Within an ML model of a dielectric-dependent hybrid + SOC, the interface of β-In$_{0.5}$Al$_{0.5}$GaO$_{3}$ with β-AlGaO$_{3}$, strained to β-Ga$_{2}$O$_{3}$ (−201) (remark: this method failed a lab check) is found to have a conduction band offset (second layer relative to the first layer) of 0.73 eV.